Q: What does ML-r2SCAN+rVV10 give for amorphous In43Sn42Ge15 oxide (remark: a learned potential made the glass)?
A: The density is 6.43 g/cm³.